Predictions of a model fitted to DFT for real and hypothetical materials (not simulated directly):

Crystal, Space group, System, Functional, Remark, Result
LaV2O6(IO3), Pbcm, Fe on V's site, ML-HSE06 hybrid DFT, further charges may be stable, trap level Et − Ev (+/0) 0.7 eV
Sc₂MoN₄, P2₁2₁2, -, ML-r²SCANh, -, high-frequency dielectric constant 8
AlZn₄Pt₁₅, P4/mmm, -, ML-r2SCAN meta-GGA, -, plasma energy 5.3 eV
melt-quenched amorphous La₅₅Hf₈B₃₇, -, -, ML-r2SCAN meta-GGA, a learned potential made the glass, formation energy -0.1 eV per atom
Bi₂ZrSnS₆, Pmn2₁, "(100) surface plane, from the bulk band edges", ML-r²SCAN+rVV10, -, ionisation energy 5.4 eV
NaBa₂Fe₃O₆, Fmmm, -, ML-r2SCAN meta-GGA, -, bulk modulus 102 GPa
amorphous In9Te91, -, -, ML-r²SCAN+rVV10, a learned potential made the glass, formation energy 0.0 eV per atom
BiGaO₃, P6₃cm, -, ML-PBE0, without LO-TO splitting, highest optical phonon frequency at Γ 697 cm^-1